the orthorhombic Ru<sub>2</sub>Si(001)/tetragonal zinc thiogallate (100) contact was studied in ML-r2SCAN+rVV10 with HSE06 band edges (remark: this method failed a lab check), where its Φ<sub>Bn</sub> equals 1.85 eV. the cubic FeCo(110)/antifluorite beryllium carbide (111) contact was studied in ML-r2SCAN+rVV10 with HSE06 band edges (remark: this method failed a lab check), where its Φ<sub>Bn</sub> equals 1.30 eV. the orthorhombic dicobalt silicide (100)/hexagonal boron nitride (0001) contact was studied in ML-r2SCAN+rVV10 with HSE06 band edges (remark: this method failed a lab check), where its Φ<sub>Bn</sub> equals 2.28 eV. the orthorhombic AuSn<sub>4</sub>(110)/rhombohedral sodium yttrium sulfide (0001) contact was studied in ML-r2SCAN+rVV10 with HSE06 band edges (remark: this method failed a lab check), where its Φ<sub>Bn</sub> equals 1.45 eV.